Sr8In2Al in Immm was studied in ML-DFT-r2SCAN, where its real part ε_1 of the complex permittivity for 633 nm light equals -4.